Machine-learning estimates, not calculations

P63/mmc VP(10-10) on Fm-3m Cu(100); ML-predicted r²SCAN+rVV10; ideal work of separation (W_sep) 2.6 J/m²
NiSb(101̄0) (P6₃/mmc) on top of RbErO₂(101̄4) (R3̄m); ML-predicted r²SCAN+rVV10 (remark: this method failed a lab check: work of separation); ideal work of separation (W_sep) 0.6 J/m²
ScB₁₂(110) (Fm3̄m) on top of RbLuO₂(101̄4) (R3̄m); ML-predicted r²SCAN+rVV10 (remark: this method failed a lab check: work of separation); ideal work of separation (W_sep) 1.5 J/m²
SrAg₅(0001) (P6/mmm) on top of InF₃(011̄2) (R3̄c); ML-predicted r²SCAN+rVV10 (remark: this method failed a lab check: work of separation); ideal work of separation (W_sep) 1.8 J/m²
La(100) (Fm3̄m) on top of MgTiO₃(0001) (R3̄); ML-predicted r²SCAN+rVV10 (remark: this method failed a lab check: work of separation); ideal work of separation (W_sep) 1.8 J/m²
Nb₃Sn(110) (Pm3̄n) on top of MgBe₂N₂(0001) (P3̄m1); ML-predicted r²SCAN+rVV10 (remark: this method failed a lab check: work of separation); ideal work of separation (W_sep) 1.9 J/m²
P4/mmm FeNi(101) on P63/mcm Nb5N6(0001); ML-predicted r²SCAN+rVV10; ideal work of separation (W_sep) 2.3 J/m²
CaAg(111) (Cmcm) on top of V₈N(110) (P4₂/mnm); ML-predicted r²SCAN+rVV10; ideal work of separation (W_sep) 2.3 J/m²
TiAlN₂(110) (P4/mmm) [rock salt (100)] on top of MnPd(101) (P4/mmm); ML-predicted r²SCAN+rVV10; ideal work of separation (W_sep) 1.8 J/m²
Be(101̄0) (P6₃/mmc) on top of PdCoO₂(0001) (R3̄m); ML-predicted r²SCAN+rVV10; ideal work of separation (W_sep) 5.5 J/m²
Ta₂C(011̄1) (P3̄m1) on top of Dy(0001) (P6₃/mmc); ML-predicted r²SCAN+rVV10; ideal work of separation (W_sep) 3.1 J/m²
Pb(001) on HfSi2(111) (C49 structure); ML-predicted r²SCAN+rVV10 (remark: this method has passed no lab check, and failed one on pairs that react); separation work 1.1 J/m²
Pm-3m HfRu(110) on Pnma ZrGe(110); ML-predicted r²SCAN+rVV10; ideal work of separation (W_sep) 3.1 J/m²
ZrPtGe(100) (Pnma) on top of LaCuO₃(011̄2) (R3̄c); ML-predicted r²SCAN+rVV10; ideal work of separation (W_sep) 7.8 J/m²
TiAl(101) on MoO2(100) (tugarinovite structure); ML-predicted r²SCAN+rVV10 (remark: this method has passed no lab check, and failed one on pairs that react); separation work 2.8 J/m²
VN(100) (Fm3̄m) on top of As₂Te₃(100) (C2/m); ML-predicted r²SCAN+rVV10 (remark: this method failed a lab check: work of separation); ideal work of separation (W_sep) 0.5 J/m²